Calculated results with some random noise added

Compound; System; Method; Remark; Transition level above valence band (+2/+1) [eV]
bixbyite In2O3; Mg on In's site next to a vacancy of In; approximate HSE06; "Mg_In–v_In(+2) can rearrange into a lower defect; the host may rearrange around Mg_In–v_In(+2); the host may rearrange around Mg_In–v_In(+1)"; 1.08